Estimated by a model fitted to DFT

* orthorhombic BaPd (010)/rock-salt indium monotelluride (111) stack: ML-estimated r2SCAN+rVV10 work of separation 1.25 J/m²
* rhombohedral aluminum fluoride (10-14)/cubic sodium selenide (110) stack: ML-estimated r2SCAN+rVV10 work of separation 1.02 J/m²
* tetragonal titanium trialuminide (101)/rhombohedral gallium oxide (01-12) stack: ML-estimated r2SCAN+rVV10 (remark: this method failed a lab check: work of separation) work of separation 2.77 J/m²
* tetragonal CoPt (101)/orthorhombic SrSn (010) stack: ML-estimated r2SCAN+rVV10 work of separation 1.79 J/m²
* Pnma GeSe(100) on C2/c BiO2(111): ML-estimated r2SCAN+rVV10 work of separation 1.3 J/m²
* cubic Mo3Ge (100)/cubic ZrRu (100) stack: ML-estimated r2SCAN+rVV10 work of separation 4.61 J/m²
* fcc copper (111)/trigonal GST (0001) stack: ML-estimated r2SCAN+rVV10 (remark: this method failed a lab check: work of separation) work of separation 1.07 J/m²
* P4/mmm MnIr(112) on P-3m1 Mg3Sb2(0001): ML-estimated r2SCAN+rVV10 (remark: this method failed a lab check: work of separation) work of separation 2.51 J/m²